Crystal; Space group; System; Theory; Remark; Result
SrZnO2(O2); C222, orthorhombic; (011)-oriented surface; ML-r2SCAN+U; -; E_surf 0.7 J/m2
orthorhombic ZnSb(010) grown on hexagonal CdS(10-10); -; -; ML-r2SCAN+rVV10; this method failed a lab check; W_sep 0.6 J/m2